Output of a DFT surrogate

B-doped W at 850 K by ML-r2SCAN meta-GGA => Gibbs free energy of grain boundary segregation -3.39 eV
hexagonal Nb(0001) covered by TaAs(103) by ML-r²SCAN+rVV10 (remark: this method failed a lab check) => work of interfacial separation 3.62 J/m²
a-Al0.5Si0.42Ti0.08O1.75 by ML-r2SCAN meta-GGA (remark: a learned potential made the glass) => predicted band gap including tail states 3.18 eV
single-layer MoS2 contacted by As(01-12) by ML-r²SCAN+rVV10 => work of adhesion W_adh for rigid separation 0.38 J/m²
BaZn2(AsO4)2 in P21/c, #14, arsenic-on-zinc antisite, at the allowed chemical potentials that minimize its formation energy by ML-r²SCAN with HSE06 band edges (remark: further charges may be stable) => defect formation energy with EF halfway between the VBM and CBM 1.09 eV
KNa6Cd4P25 in P1, #1, phosphorus vacancy by ML-DD-RSH-CAM (remark: further charges may be stable) => trap level Et − Ev (+1/0) 1.52 eV
Cu2CdSiTe2Se2 in Fmm2, #42, nitrogen substitutional on tellurium by ML-DD-RSH-CAM (remark: further charges may be stable) => trap level Et − Ev (0/−1) 0.08 eV
TaPt3 in contact with Ge(110) by ML-r2SCAN meta-GGA => interface energy 0.74 J/m²
a-Co70Mo19Se11 by ML-r2SCAN meta-GGA (remark: a learned potential made the glass; the modulus is about 15% above a fully relaxed glass's) => E-modulus 136 GPa
a-Hf0.9Lu0.1O1.95 on SiGe by ML-r²SCAN with hybrid band edges (remark: a learned potential made the glass; this method failed a lab check) => electron barrier height 2.09 eV
MgIr in Pm-3m, (100) surface by ML-r²SCAN+rVV10 => specific surface energy 2.28 J/m²
a-As5Ge28Se50Te17 by ML-r2SCAN meta-GGA (remark: a learned potential made the glass) => static k value 11.7
InAs0.75Sb0.25/MgSe0.4375Te0.5625 interface, strained to In0.0625Ga0.9375Sb (001) by ML-HSE06 with spin–orbit coupling (remark: this method failed a lab check) => valence-band offset (InAs0.75Sb0.25 minus MgSe0.4375Te0.5625) 1.21 eV
BaO(110) (rock salt structure)–Re(0001) interface by ML-r²SCAN+rVV10 (remark: this method failed a lab check) => work of separation (WoS) 1.39 J/m²
a-Si0.52Ti0.25Y0.23OxNy (N/(N+O) = 0.24) by ML-r2SCAN meta-GGA (remark: a learned potential made the glass) => per-atom formation energy -2.68 eV per atom
Ti3Mn2Al7Ge5 in P63/mmc, #194 by ML-r2SCAN meta-GGA => bulk modulus B 121 GPa